Properties predicted by machine learning for possibly hypothetical materials.

Within ML-DFT-r2SCAN, a crystalline Ir₃Os gate on amorphous HfO₂ (remark: a learned potential made the glass) is found to have an unrelaxed W_ad of 1.49 J/m².